These calculated values have been blurred a little, so none is exact

According to approximate HSE06, a complex of a substitutional Y impurity at the Hf site and a substitutional Zr impurity at the Hf site (YHf–ZrHf) in HfO₂ (space group Pca2₁, No. 29) has a transition level above valence band (0/-1) of 0.39 eV.